A fitted model's guesses for possibly hypothetical materials (not calculations).

ML-r2SCAN+rVV10 with HSE06 band edges gives a Co(0001) contact to PdS2 monolayer (remark: this method failed a lab check) a Schottky barrier height for electrons of 0.76 eV. ML-r2SCAN+rVV10 with HSE06 band edges predicts that monolayer MoTe2 on 1T-TaSe2 (remark: this method failed a lab check) has a Schottky barrier height for electrons of 1.08 eV. ML-r2SCAN+rVV10 with HSE06 band edges predicts that a Cd(10-10) contact to GaTe monolayer (remark: this method failed a lab check) has a Schottky barrier height for electrons of 0.53 eV. ML-r2SCAN+rVV10 with HSE06 band edges gives monolayer SnS on RhTe2 (remark: this method failed a lab check) a Schottky barrier height for electrons of 1.53 eV. ML-r2SCAN+rVV10 with HSE06 band edges predicts that a Sn(100) contact to Bi2Te3 monolayer (remark: this method failed a lab check) has a Schottky barrier height for electrons of -0.65 eV. ML-r2SCAN+rVV10 with HSE06 band edges gives a TaS2 contact to PdSe2 monolayer (remark: this method failed a lab check) a Schottky barrier height for electrons of 1.82 eV. ML-r2SCAN+rVV10 with HSE06 band edges gives a Rh(100) contact to PbI2 monolayer (remark: this method failed a lab check) a Schottky barrier height for electrons of 1.19 eV. ML-r2SCAN+rVV10 with HSE06 band edges predicts that monolayer SnS2 on ZrSiTe (remark: this method failed a lab check) has a Schottky barrier height for electrons of 0.30 eV.